Estimates from a network trained on simulations for possibly hypothetical materials (not calculations)

With ML-r2SCAN+rVV10, we obtain for B-ended MoB2(0001) (rhombohedral MoB2 structure) covered by Bi(0001) (remark: this method failed a lab check) a work of separation of 0.9 J/m². With ML-r2SCAN+rVV10, we obtain for PbO(001) (litharge structure) covered by Rh(001) (remark: this method failed a lab check) a work of separation of 1.4 J/m². With ML-r2SCAN+rVV10, we obtain for Sn-ended Ti2SnC(0001) (211 MAX structure) covered by Cr(110) (remark: this method failed a lab check) a work of separation of 3.2 J/m². With ML-r2SCAN+rVV10, we obtain for LaInO3(001) (orthorhombic perovskite structure) covered by In(101) (remark: this method failed a lab check) a work of separation of 1.0 J/m². With ML-r2SCAN+rVV10, we obtain for SiO2(110) (rutile structure) covered by CuZn(110) (remark: this method failed a lab check) a work of separation of 0.8 J/m². With ML-r2SCAN+rVV10, we obtain for Ta2Si(101) (CuAl2 structure) covered by RuAl(110) (remark: this method failed a lab check) a work of separation of 4.5 J/m². Calculations on TiO2(101) (anatase structure) covered by Ti(0001) with ML-r2SCAN+rVV10 (remark: this method failed a lab check) yield a work of separation of 3.0 J/m². With ML-r2SCAN+rVV10, we obtain for B-ended NbB2(0001) (aluminium diboride structure) covered by CoAl(110) (remark: this method failed a lab check) a work of separation of 4.0 J/m². With ML-r2SCAN+rVV10, we obtain for ZrSi2(001) (C49 structure) covered by V(110) (remark: this method failed a lab check) a work of separation of 4.3 J/m². Calculations on Ti-ended Ti3AlC2(0001) (312 MAX structure) covered by Ba(110) with ML-r2SCAN+rVV10 (remark: this method failed a lab check) yield a work of separation of 1.8 J/m². Calculations on Mg2SiO4(100) (olivine structure) covered by Cu3Au(111) with ML-r2SCAN+rVV10 (remark: this method failed a lab check) yield a work of separation of 0.9 J/m². Calculations on Co-ended CoSi(111) (FeSi structure) covered by Co(0001) with ML-r2SCAN+rVV10 (remark: this method failed a lab check) yield a work of separation of 3.8 J/m². Calculations on Pt(001) on VN(110) (rock salt structure) with ML-r2SCAN+rVV10 (remark: this method failed a lab check) yield a work of separation of 3.7 J/m². With ML-r2SCAN+rVV10, we obtain for MoSi-ended Mo3Si(001) (A15 structure) covered by La(001) (remark: this method failed a lab check) a work of separation of 2.9 J/m². Calculations on LiNbO3(11−20) (lithium niobate structure) covered by Li(110) with ML-r2SCAN+rVV10 (remark: this method failed a lab check) yield a work of separation of 1.6 J/m². Calculations on Cu(001) on CaF2(111) (fluorite structure) with ML-r2SCAN+rVV10 (remark: this method failed a lab check) yield a work of separation of 0.5 J/m². With ML-r2SCAN+rVV10, we obtain for Pt(001) on Ga-ended Ti2GaC(0001) (211 MAX structure) (remark: this method failed a lab check) a work of separation of 4.8 J/m². With ML-r2SCAN+rVV10, we obtain for Cr(110) on V2C(111) (ζ-Fe2N structure) (remark: this method failed a lab check) a work of separation of 3.8 J/m². Calculations on ZnTiO3(10−14) (ilmenite structure) covered by Mg(0001) with ML-r2SCAN+rVV10 (remark: this method failed a lab check) yield a work of separation of 1.3 J/m². Calculations on YB2(10−11) (aluminium diboride structure) covered by Pt3Sn(111) with ML-r2SCAN+rVV10 (remark: this method failed a lab check) yield a work of separation of 3.4 J/m². Calculations on W-ended WC(0001) (tungsten carbide structure) covered by TiAl(101) with ML-r2SCAN+rVV10 (remark: this method failed a lab check) yield a work of separation of 4.6 J/m². With ML-r2SCAN+rVV10, we obtain for ZrSi(210) (FeB structure) covered by Sb(0001) (remark: this method failed a lab check) a work of separation of 1.0 J/m². With ML-r2SCAN+rVV10, we obtain for TiC(001) (rock salt structure) covered by Rh(111) (remark: this method failed a lab check) a work of separation of 3.7 J/m². With ML-r2SCAN+rVV10, we obtain for V2O5(001) (shcherbinaite structure) covered by Cu(111) (remark: this method failed a lab check) a work of separation of 1.0 J/m².